* Ba42Y2Mg7InAg16Pt7 [P3m1]: ML-r²SCAN plasma frequency 1.2 eV
* Co2Ni8Pt [C2/m, no. 12]: ML-r²SCAN plasma frequency 5.4 eV
* WRhAg2 [I-4m2, no. 119]: ML-r²SCAN plasma frequency 5.1 eV
* Mg2Au3SnIn4 [P-4m2, no. 115]: ML-r²SCAN+rVV10 plasma frequency 5.8 eV
* Pd2RhGe [Fmmm, no. 69]: ML-r²SCAN plasma frequency 3.4 eV
* Ba5Cu2Mg [I4/mcm, no. 140]: ML-r²SCAN plasma frequency 1.8 eV
* Sr2Co2CP2 [C2/m, no. 12]: ML-r²SCAN plasma frequency 2.7 eV
* Co3Ir [P63/mmc, no. 194]: ML-r²SCAN plasma frequency 5.3 eV
* CaAg2Sn3 [P6/mmm, no. 191]: ML-r²SCAN r2SCAN plasma frequency 5.3 eV
* Ac3Te2S [C2/m, no. 12]: ML-r²SCAN+rVV10 plasma frequency 3.2 eV
* BaSr2In2 [Cmc21, no. 36]: ML-r²SCAN+rVV10 plasma frequency 1.9 eV
* Re2CoPt4Cu [P4mm, no. 99]: ML-r²SCAN plasma frequency 4.5 eV
* MgZn3In2Pt10 [Pbam, no. 55]: ML-r²SCAN plasma frequency 3.9 eV
* Ir4Si3 [I4/mmm, no. 139]: ML-r²SCAN, from the Fermi surface average plasma frequency ω_p 5.9 eV
* Y4MgAgAl2 [R-3m]: ML-r²SCAN plasma frequency 2.8 eV
* LaGaAl4Ge2 [I222, no. 23]: ML-r²SCAN plasma frequency 4.1 eV
* GaNi12Ge3 [P4/mmm, no. 123]: ML-r²SCAN plasma frequency 1.9 eV
* VRuIr2 [Ama2, no. 40]: ML-r²SCAN plasma frequency 4.4 eV
* Sn2Ni3Si2 [Pmma, no. 51]: ML-r²SCAN plasma frequency 4.9 eV
* BaGa3Al2 [P6/mmm, no. 191]: ML-r²SCAN plasma frequency 6.6 eV
* Ca2LaIn4Si4 [Immm, no. 71]: ML-r²SCAN plasma frequency 4.0 eV
* Zr18Co8Ge2Pb9C12 [Amm2, no. 38]: ML-r²SCAN plasma frequency 1.9 eV
* Ni6IrCu2 [C2/m, no. 12]: ML-r²SCAN plasma frequency 4.3 eV
* LaCo5H7 [P63mc]: ML-r²SCAN plasma frequency 1.6 eV